Estimates, from a fitted model

For each compound: ML-estimated lattice constant c [ångströms]; ML-estimated formation enthalpy [eV per atom]; ML-estimated thermal conductivity [W/(m K)]; ML-estimated linear thermal expansion coefficient [ppm/°C]
LuAl2Au5 (I4/mmm, no. 139) 9.03 -0.56 24.6 15.6
Ga2Mo15Se19 (R-3c) 14.76 -0.57 1.52 13.9
YMnZn3 (I4mm, no. 107) 8.31 -0.29 16.2 16.2
SrRbH3Zn (P6_3/mmc, no. 194) 10.91 -0.42 1.79 23.3
Sr5In5Pb (P-6m2, no. 187) 8.69 -0.52 7.4 19.7
Na1.14Mg1.6836Al4.74Co0.1464Si1.23O12 (P6_3/m, no. 176) 9.91 -3.23 3.29 7.6
CaFe0.3Nd1.7Sn2 (I4/mmm, no. 139) 9.38 -0.76 1.86 14.7
NdO0.49F0.51BiS2 (P4/nmm, no. 129) 13.58 -1.92 1.45 15.3
NaCaCO3F (P-6m2, no. 187) 4.459 -2.63 2.64 16.6
TiFeBi0.77Sm0.23PbO6 (P4mm, no. 99) 8.09 -2.10 1.73 7.9
Eu2ZnGe2O7 (P-42_1m, no. 113) 5.89 -2.52 2.99 8.6
scandium(III) hydride (P-3c1, no. 165) 6.61 -0.52 11.8 13.7
ErZrTi (I4/mmm, no. 139) 10.06 -0.06 11.7 8.6
SrGaNi (P-62m, no. 189) 6.97 -0.37 18.6 18.0
LiTaO2 (P63/mmc) 10.82 -2.58 11.7 11.2
GeS2O4 (R-3m, no. 166) 12.45 -1.32 3.19 17.5
Ba5Sm8Zn4O21 (I4/m, no. 87) 8.09 -3.20 1.78 13.2
EuRh2Sb2 (P4/nmm) 10.96 -0.81 10.6 13.4
La10Te3 (R-3m, no. 166) 16.35 -0.85 8.0 11.2
Al2BaSb2O6F2 (I4_1/amd, no. 141) 14.41 -2.79 1.66 8.5
Gd3CoGe2Mn3 (P-62m) 4.461 -0.53 2.38 12.7
YAl9Fe4Si6 (P42/nmc) 9.79 -0.37 8.5 11.7
In0.03Al0.97Co2 (P4_2/mnm, no. 136) 4.878 -0.31 21.6 12.4
Zn0.98Cd0.02P2 (P4_12_12, no. 92) 12.76 -0.36 7.4 7.6